Within ML-r2SCAN with HSE06 band edges, the Li_Ca defect in double perovskite Ca2ScSbO6 (remark: further charges may be stable) is found to have a transition level above valence band (0/-1) of 1.11 eV. amorphous Al70Zr14Hf11Si5 oxide was studied in ML-r2SCAN with HSE06's shift (remark: a learned potential made the glass; this method failed a lab check), where its predicted Tauc gap equals 5.65 eV.